Surrogate-model predictions

I4/mcm Ta2Ni(110) on P-3m1 HfS2(0001) | ML-predicted r2SCAN+rVV10 (remark: this method failed a lab check: work of separation) | work per unit area to separate the interface into two free surfaces 2.09 J m-2
P-6m2 NbN(10-12) on I41/amd ScPO4(110) | ML-predicted r2SCAN+rVV10 (remark: this method failed a lab check: work of separation) | work per unit area to separate the interface into two free surfaces 1.52 J m-2
tetragonal KAgO (101) with an orthorhombic BiTaO4 (010) overlayer | ML-predicted r2SCAN+rVV10 | work per unit area to separate the interface into two free surfaces 0.8 J m-2
P4132 Mo3Al2C(100) on Fm-3m YSb(100) | ML-predicted r2SCAN+rVV10 | work per unit area to separate the interface into two free surfaces 2.12 J m-2
L12 TmIn3 (100) with a hexagonal Nb2GaC (10-10) overlayer | ML-predicted r2SCAN+rVV10 | work per unit area to separate the interface into two free surfaces 1.97 J m-2
tetragonal Y2BiO2 (101) with a cubic Ca (110) overlayer | ML-predicted r2SCAN+rVV10 | work per unit area to separate the interface into two free surfaces 1.86 J m-2
Fm-3m Al(110) on R-3m PtCoO2(0001) | ML-predicted r2SCAN+rVV10 | work per unit area to separate the interface into two free surfaces 5.72 J m-2
Pnma Ni2Si(001) on Pnma TiSi(001) | ML-predicted r2SCAN+rVV10 | work per unit area to separate the interface into two free surfaces 3.31 J m-2